- H3NaPdSr [P63/mmc]: ML-DFT-r2SCAN strongest infrared line 601 cm-1
- Mg4MnO5 [I-4]: ML-r2SCAN+rVV10 and HSE06 strongest infrared line 468 cm-1
- CLi3NiO7P [P21/m]: ML-r2SCAN+U and HSE06 strongest infrared line 1404 cm-1
- BaSi2O5 [Cmce]: ML-DFT-r2SCAN strongest infrared line 680 cm-1
- Li3La2(BSe3)3 [Amm2]: ML-DFT-r2SCAN strongest infrared line 635 cm-1
- La4Cu4O4Te3S [P4mm]: ML-DFT-r2SCAN strongest infrared line 319 cm-1
- BiClCuO2 [Cmcm]: ML-DFT-r2SCAN strongest infrared line 379 cm-1
- IKNiO6 [P312]: ML-DFT-r2SCAN strongest infrared line 542 cm-1